Machine-learning estimates for materials that may not exist:

When melt-quenched amorphous 84.4SiO2–11La2O3–4.6Al2O3 (mol%) is calculated with ML-r2SCAN (remark: a learned potential made the glass), the formation energy is -3.1 eV/atom.